Surrogate-model predictions for real and hypothetical materials (not calculations).

Formula, Symmetry, Case, Theory, Remark, Result
Mg2Pd3Sn2, "I4/mcm, No. 140", -, ML-r²SCAN, -, B0 98 GPa
MoAu, P4/mmm, (100) surface, ML-r²SCAN, -, work function 4.65 eV
SrZnSn2As4, "I-4, No. 82", Te_Sn defect, ML-r2SCAN with HSE06 band edges, further charges may be stable, acceptor ionization energy (0/-1) 0.68 eV
ErNi4Ba2, P42/mnm, -, ML-r²SCAN, -, bare plasma frequency ωpl 2.18 eV